# Output of a DFT surrogate for known or invented materials (not first-principles results)

According to ML-r²SCAN, monoclinic Cd1 O6 Ra2 W1 (P21/c, no. 14) has an average phonon frequency of 275 cm-1.
According to ML-r²SCAN, orthorhombic Al2 Ba15 C4 Ga4 N8 (Cmcm, no. 63) has an average phonon frequency of 217 cm-1.
According to ML-r2SCAN+rVV10, tetragonal Ag2 Cd1 Si1 Te4 (I-42m, no. 121) has an average phonon frequency of 125 cm-1.
At the ML-r²SCAN level, orthorhombic La2 O13 V4 (Pnma, no. 62) shows an average phonon frequency of 385 cm-1.